Properties predicted by machine learning for real and hypothetical materials (not simulated directly):

Crystal & Symmetry & Functional & Interband ε2 at 1.25 eV \\
\hline
Cu9GaTa2 & P4/mmm & ML-r2SCAN meta-GGA & 35.7 \\
Al3Ba2Y & P4/mmm & ML-r2SCAN meta-GGA & 24.3 \\
MgYZn4 & P6/mmm & ML-r2SCAN meta-GGA & 17.9 \\
Al2Ga14Ge16La21Mg3 & P3m1 & ML-r2SCAN meta-GGA & 24.7 \\
Bi4MgPt3Sm2 & P-4m2 & ML-r2SCAN+rVV10 & 23.8 \\
Al4Cr2Zr & I4/mmm & ML-r2SCAN meta-GGA & 27.2 \\
SiSn5 & R-3m & ML-r2SCAN meta-GGA & 32.7 \\
Ca4In2P & I4/mmm & ML-r2SCAN meta-GGA & 14.3 \\
Ir2ScSi2 & P4/nmm & ML-r2SCAN meta-GGA & 24.6 \\
Al5NiZn & P4/mmm & ML-r2SCAN meta-GGA & 38.6 \\
Mo18Nb2Pd3Te2 & P4/nmm & ML-r2SCAN meta-GGA & 47.0 \\
Cr2Fe4Ta3 & P-3m1 & ML-r2SCAN meta-GGA & 40.8 \\
Ca4In6IrMg6Pt & Pmm2 & ML-r2SCAN meta-GGA & 29.3 \\
CoHfMgZn & F-43m & ML-r2SCAN meta-GGA & 24.8 \\
AuSc9Ti2Zn24 & P-4m2 & ML-r2SCAN meta-GGA & 34.5 \\
Ge2La2Rh & C2/m & ML-r2SCAN meta-GGA & 21.7 \\